These calculated values have been blurred a little, so none is exact

approximate HSE06 run on monoclinic HfO2, La on Hf's site next to Nb on Hf's site finished: binding energy (positive if they attract) (La_Hf(0) + Nb_Hf(+1) → La_Hf–Nb_Hf(+1)) = 0 eV